Values estimated by a neural network for materials that may not exist (not calculations).

Task: estimate the ML-r2SCAN+rVV10 result for a bilayer of HfGeS4 (remark: this method failed a lab check).
Answer: reversible work of separation per unit interface area 0.278 J/m²

Q: What does ML-r2SCAN+rVV10 give for a bilayer of Pb3As2Te6 (remark: this method failed a lab check)?
A: The reversible work of separation per unit interface area is 0.349 J/m².

Q: What does ML-HSE06 with spin–orbit coupling give for GaP0.375Sb0.625/GaAs0.375P0.625 on InAs(110) (remark: this method failed a lab check)?
A: The ΔEc (second layer relative to the first layer) is -0.34 eV.

Q: What does ML-r2SCAN+rVV10 give for ML MoSe2 supported on Ag (100)?
A: The unrelaxed W_sep is 0.75 J/m².

Task: estimate the ML-HSE06 result for cubic HoScAgSn (space group F-43m) (remark: 4f levels left out).
Answer: estimated electronic band gap 0.00 eV

Q: What does ML-r²SCAN give for the (110) face of cubic MgTi6N8 (space group Fm-3m)?
A: The work function Φ is 3.60 eV.

Task: estimate the ML-r²SCAN result for amorphous P43Hf31Si22Y4 oxide (remark: a learned potential made the glass).
Answer: static relative permittivity εr 7.03

Q: What does ML-r2SCAN+rVV10 give for monoclinic Na6Mo3W6S23 (space group Pm)?
A: The estimated electronic band gap is 1.49 eV.

Task: estimate the ML-r²SCAN result for the (110) face of orthorhombic MgGa4Fe2Ag (space group Pbcm).
Answer: work function Φ 4.14 eV

Q: What does ML-r2SCAN+rVV10 with HSE06 band edges give for ML MoSe2 supported on ZrSiTe (remark: this method failed a lab check)?
A: The Schottky barrier Φn is 1.16 eV.

Q: What does ML-r2SCAN+rVV10 give for a neutral selenium vacancy defect (Vac_Se) in monoclinic HfSSe (space group P21/m) (μ_Se at the Se-rich limit)?
A: The energy of formation is 3.81 eV.

Task: estimate the ML-r2SCAN+rVV10 result for Pt(111) on NiGe(210) (MnP structure) (remark: this method failed a lab check).
Answer: interfacial cleavage energy 3.22 J/m²

Task: estimate the ML-r²SCAN result for the (010) face of orthorhombic InCr4O6 (space group Ima2).
Answer: surface energy γ 1.07 J/m²

Task: estimate the ML-HSE06 result for the (011) face of monoclinic SrCrAs2O7 (space group P21/c) (from the bulk band edges).
Answer: IP 5.31 eV

Q: What does ML-r2SCAN+rVV10 with HSE06 band edges give for N on Te's site in SrTe (space group Fm-3m) (in the growth that favours it most) (remark: further charges may be stable)?
A: The formation energy for EF in the middle of the band gap is 2.19 eV.

Q: What does ML-r²SCAN give for S dissolved in Rh at 500 K?
A: The ΔG_seg (bulk → GB) is -1.59 eV.